Estimates, from a fitted model

For each compound: ML-estimated bandgap [electron-volts]; ML-estimated bulk modulus B [GPa]; ML-estimated shear modulus [GPa]; ML-estimated energy of formation [eV atom⁻¹]
Sr6SeS5 is 4.02 53 34.0 -2.44
Bi2Te2.82S0.18 (R-3m, rhombohedral) is 0.21 36 18.8 -0.17
Sr0.05Ca9.95Ge16B6O51 is 5.48 110 47.5 -2.53
BaLi2GeSeS2 is 2.71 34 21.5 -1.43
K2ZnSb(TeH)Te3 is 1.37 15 7.6 -0.57
Ba2MgNa2(SeO)2 is 3.17 48 29.0 -2.19
BaMg0.98Ni0.02F4 is 7.77 56 32.3 -4.01
Cu2AgSnSe4 is 0.62 58 18.7 -0.30
Yb2MgO4 is 4.49 140 69 -3.51
RbBiP4C4O4 (P21212, orthorhombic) is 2.69 19 11.7 -0.80
AgW0.2CoS1.8O8 is 2.13 60 27.9 -1.38
Ba1.7939Sr0.0181H2.618Br is 3.08 29 18.5 -1.21
Mn0.81Zn0.19SiN2 is 3.75 190 91 -1.02
TiGaCu3S4 (P-43m) is 1.85 72 29.9 -0.80
Pb0.2Sn0.8Br2 is 3.11 20 7.5 -0.86
La3AsS4.25O0.75Br2 is 2.78 46 21.8 -2.08
CdSe0.08S0.92 is 2.30 60 17.8 -0.78
LiNi2O2 is 1.74 110 51 -1.32
Cs3Sm3SnSe8 is 1.99 25 15.0 -1.69
Mn0.2Be0.8F2 (P3121, trigonal) is 7.93 53 31.0 -3.44
GeO is 1.97 40 32.5 -1.41
Mg3Sb0.7Bi1.3 is 0.17 40 14.3 -0.40
Tm0.9985Ce0.0015GaO3 (Pnma, orthorhombic) is 5.44 190 94 -3.14
Ni2NbAuSe4 (Fddd, orthorhombic) is 0.91 55 24.7 -0.51